A fitted model's guesses for materials that may not exist (not first-principles results).

ML-r²SCAN run on Ca2Pd5Ag12 (R-3m), (10-11) surface finished: H adsorption energy (r2SCAN) = -0.41 eV